Calculated results with some random noise added

* rock-salt MgO in Fm-3m, #225, diffusion of Mg-site Ga via Mg vacancies, -1 charge state: approximate HSE06 barrier to long-range migration in three dimensions 2.32 eV
* Sc2O3 in Ia-3, C migration by the interstitial mechanism, bixbyite, charge +4: approximate HSE06 barrier to long-range migration in three dimensions 2.08 eV
* α-quartz SiO<sub>2</sub> in P3<sub>2</sub>21, #154, interstitial vanadium diffusion, +2 charge state, unpaired electrons: 3: approximate HSE06 migration barrier height along [0 0 1] 0.37 eV
* zinc-blende BN in F-43m, #216, S<sub>i</sub> migration, +2 charge state, unpaired electrons: 2: approximate HSE06 (remark: If the spin changes on the way, to 0 unpaired electrons, the barrier in r2SCAN could be as low as 4.10 eV; If the spin changes on the way, to 0 unpaired electrons, the barrier in HSE06 could be as low as 4.08 eV) barrier to long-range migration in three dimensions 4.61 eV
* α-quartz GeO<sub>2</sub> in P3<sub>1</sub>21, #152, S<sub>i</sub> migration, +2 charge state: approximate HSE06 barrier to long-range migration in three dimensions 1.44 eV
* bixbyite In<sub>2</sub>O<sub>3</sub> in Ia-3, #206, Fe<sub>i</sub> migration, +3 charge state, unpaired electrons: 5: approximate HSE06 barrier to long-range migration in three dimensions 0.76 eV
* zinc-blende CdTe in F-43m, #216, diffusion of Cd-site Ti via Cd vacancies, neutral: approximate HSE06 barrier to long-range migration in three dimensions 1.24 eV
* zinc-blende BAs in F-43m, #216, H<sub>i</sub> migration, +1 charge state: approximate r2SCAN barrier to long-range migration in three dimensions 0.63 eV